intermetallic Hf<sub>3</sub>Al<sub>3</sub>NiAg<sub>2</sub> (space group P-1) was studied in ML-r2SCAN+rVV10, where its ΔH<sub>f</sub> equals -0.37 eV per atom.

Within ML-HSE06, copper gallium iridium sulfide (Cu<sub>2</sub>GaIrS<sub>2</sub>) (space group Cc) is found to have a ΔH<sub>f</sub> of -0.39 eV per atom.

LaRh4O8 (space group C2/m) was studied in ML-r²SCAN, where its ΔH<sub>f</sub> equals -1.43 eV per atom.

Within ML-r²SCAN, lithium magnesium aluminum phosphide (LiMgAlP<sub>2</sub>) (space group I-4) is found to have a ΔH<sub>f</sub> of -0.78 eV per atom.

Within ML-r²SCAN, intermetallic Tm<sub>3</sub>Cu<sub>4</sub>In<sub>4</sub> (space group Immm) is found to have a ΔH<sub>f</sub> of -0.38 eV per atom.

intermetallic V<sub>6</sub>RuTl (space group Pm-3) was studied in ML-r²SCAN, where its ΔH<sub>f</sub> equals -0.03 eV per atom.

intermetallic TiSn<sub>3</sub>Hf<sub>5</sub> (space group Pm) was studied in ML-r2SCAN+rVV10, where its ΔH<sub>f</sub> equals -0.44 eV per atom.

magnesium yttrium oxide (Mg<sub>2</sub>YO<sub>4</sub>) (space group Fd-3m) was studied in ML-r2SCAN+U, where its ΔH<sub>f</sub> equals -2.91 eV per atom.

Within ML-r²SCAN, Sr<sub>3</sub>La<sub>3</sub>YGaGe<sub>13</sub> (space group I-4m2) is found to have a ΔH<sub>f</sub> of -0.63 eV per atom.

Within ML-r²SCAN, intermetallic MoRhAl<sub>2</sub> (space group Pmma) is found to have a ΔH<sub>f</sub> of -0.64 eV per atom.

Pa2Rh3ZnGe4 (space group P-4m2) was studied in ML-r²SCAN, where its ΔH<sub>f</sub> equals -0.70 eV per atom.

Ce3Hf2N4 (space group Immm) was studied in ML-r²SCAN, where its ΔH<sub>f</sub> equals -1.61 eV per atom.